Surrogate-model predictions

P212121 BeO2H2(001) on F-43m ZnTe(110) by ML-predicted r²SCAN+rVV10 -> work of separation 0.44 J/m²
fluorite ThO2(110) covered by rhombohedral LaCuO3(10-14) by ML-predicted r²SCAN+rVV10 (remark: this method failed a lab check: work of separation) -> work of separation 1.58 J/m²
cubic ScAs(100) covered by cubic CoSi2(110) by ML-predicted r²SCAN+rVV10 -> work of separation 1.77 J/m²
trigonal CaMg2Sb2(0001) covered by L12 Ni3Si(111) by ML-predicted r²SCAN+rVV10 (remark: this method failed a lab check: work of separation) -> work of separation 1.81 J/m²
tetragonal HfH2(101) covered by orthorhombic YGe(010) by ML-predicted r²SCAN+rVV10 -> work of separation 2.17 J/m²
cubic HfW2(111) covered by tetragonal NbTe4(111) by ML-predicted r²SCAN+rVV10 -> work of separation 3.29 J/m²
B1 KI(110) covered by cubic ZrO2(110) by ML-predicted r²SCAN+rVV10 -> work of separation 0.46 J/m²
cubic Laves phase YNi2(111) covered by orthorhombic Cu2GeTe3(010) by ML-predicted r²SCAN+rVV10 -> work of separation 2.46 J/m²
Li(110)/MoSi2(001) interface by ML-predicted r²SCAN+rVV10 (remark: this method has passed no lab check, and failed one on pairs that react) -> work of separation 2.29 J/m²
monoclinic Ga2Se3(010) covered by orthorhombic MoO3(100) by ML-predicted r²SCAN+rVV10 -> work of separation 0.31 J/m²
Fm-3m Ni(100) on P-3m1 PtSe2(0001) by ML-predicted r²SCAN+rVV10 -> work of separation 2.06 J/m²
P-3m1 Sb2Te(0001) on F-43m SiC(110) by ML-predicted r²SCAN+rVV10 (remark: this method failed a lab check: work of separation) -> work of separation 1.31 J/m²
tetragonal ZrAl3(101) covered by hexagonal Ti(0001) by ML-predicted r²SCAN+rVV10 -> work of separation 3.8 J/m²
orthorhombic CuSbS2(001) covered by stannite Ag2ZnSnS4(110) by ML-predicted r²SCAN+rVV10 -> work of separation 0.64 J/m²
cubic LaRu2(100) covered by orthorhombic CuTe(001) by ML-predicted r²SCAN+rVV10 -> work of separation 1.55 J/m²
P-3m1 BaMg2Sb2(0001) on P3121 GeO2(10-11) by ML-predicted r²SCAN+rVV10 -> work of separation 1.9 J/m²
Co(0001) on TaN-ended TaN(10−11) (tungsten carbide structure) by ML-predicted r²SCAN+rVV10 (remark: this method has passed no lab check, and failed one on pairs that react) -> work of separation 3.79 J/m²
monoclinic HfSe3(001) covered by orthorhombic BaAg2(112) by ML-predicted r²SCAN+rVV10 (remark: this method failed a lab check: work of separation) -> work of separation 1.23 J/m²
hexagonal Ta4AlC3(0001) covered by bcc Na(110) by ML-predicted r²SCAN+rVV10 -> work of separation 1.42 J/m²
cubic ZrN(100) covered by hcp Os(10-10) by ML-predicted r²SCAN+rVV10 -> work of separation 3.61 J/m²
Cmc21 Bi2SiO5(100) on P4mm BaTiO3(210) by ML-predicted r²SCAN+rVV10 -> work of separation 1.8 J/m²
rhombohedral AgInO2(01-12) covered by tetragonal SnF4(001) by ML-predicted r²SCAN+rVV10 -> work of separation 0.38 J/m²
orthorhombic Ag3Sn(001) covered by β-Mo2N(101) by ML-predicted r²SCAN+rVV10 -> work of separation 3.19 J/m²
tetragonal GeO2(110) covered by rhombohedral Ni3Se2(11-20) by ML-predicted r²SCAN+rVV10 (remark: this method failed a lab check: work of separation) -> work of separation 1.52 J/m²